ML-DFT (r2SCAN) predicts that ScBe3AlC3 (R3m) (remark: without LO-TO splitting) has a highest zone-center phonon frequency of 879 cm⁻¹.